{"compound": "BiTi2Pd4P4", "space_group": "Pm", "method": "ML-r²SCAN", "cohesion energy [eV/atom]": 4.48}
{"compound": "Ca24BiP12Se2", "space_group": "C2/m", "method": "ML-r2SCAN+rVV10", "cohesion energy [eV/atom]": 3.98}
{"compound": "Sn3Ag3Sb2As", "space_group": "P-62m", "method": "ML-r²SCAN", "cohesion energy [eV/atom]": 2.81}
{"compound": "CuTaTc2", "space_group": "Fm-3m", "method": "ML-r²SCAN", "cohesion energy [eV/atom]": 6.18}
{"compound": "KBa3Na9Hg3Br22", "space_group": "P21/c", "method": "ML-r2SCAN+rVV10", "cohesion energy [eV/atom]": 3.01}
{"compound": "Bi2LuZr4S10", "space_group": "C2/m", "method": "ML-r²SCAN", "cohesion energy [eV/atom]": 5.18}
{"compound": "AlIn7Sb2P6", "space_group": "P-4m2", "method": "ML-r2SCAN+rVV10", "cohesion energy [eV/atom]": 3.41}
{"compound": "C20H16Cl2O4", "space_group": "P-1", "method": "ML-r2SCAN+rVV10", "cohesion energy [eV/atom]": 5.12}
{"compound": "Sn2ON", "space_group": "P4/mmm", "method": "ML-r²SCAN", "cohesion energy [eV/atom]": 3.95}
{"compound": "Pu3TiMn4B8", "space_group": "I4/mmm", "method": "ML-r²SCAN", "cohesion energy [eV/atom]": 5.30}
{"compound": "Ta4Mo8CN2F9", "space_group": "P3m1", "method": "ML-r²SCAN", "cohesion energy [eV/atom]": 6.00}
{"compound": "Hf6GeSi", "space_group": "P4/mmm", "method": "ML-r²SCAN", "cohesion energy [eV/atom]": 6.25}
{"compound": "NaAg2AsS4", "space_group": "P3221", "method": "ML-r2SCAN+rVV10", "cohesion energy [eV/atom]": 3.23}
{"compound": "Sr2YZrO6", "space_group": "P21/c", "method": "ML-r²SCAN", "cohesion energy [eV/atom]": 6.32}
{"compound": "Cs4ThO4", "space_group": "C2/m", "method": "ML-r²SCAN", "cohesion energy [eV/atom]": 4.42}
{"compound": "Bi4ZnIr3O13", "space_group": "P63", "method": "ML-r²SCAN", "cohesion energy [eV/atom]": 4.36}
{"compound": "Fe4W3Mo3Si2", "space_group": "P-6m2", "method": "ML-r²SCAN", "cohesion energy [eV/atom]": 5.81}
{"compound": "TaMo6", "space_group": "R-3m", "method": "ML-r²SCAN", "cohesion energy [eV/atom]": 6.06}
{"compound": "CaBeGe6Au2Se10", "space_group": "Imm2", "method": "ML-r2SCAN+rVV10", "cohesion energy [eV/atom]": 3.69}
{"compound": "Zn2Cu2Sb3MoPt", "space_group": "P21", "method": "ML-r²SCAN", "cohesion energy [eV/atom]": 3.40}
{"compound": "Mg8Pd2Zn", "space_group": "Cm", "method": "ML-r²SCAN", "cohesion energy [eV/atom]": 2.42}
{"compound": "PdAg2Al2", "space_group": "Cmc21", "method": "ML-r²SCAN", "cohesion energy [eV/atom]": 3.71}
{"compound": "Ti3Pt4Bi4", "space_group": "I-42m", "method": "ML-r²SCAN", "cohesion energy [eV/atom]": 4.73}
{"compound": "BaRa2Fe6Se8O4", "space_group": "P3m1", "method": "ML-r²SCAN", "cohesion energy [eV/atom]": 4.40}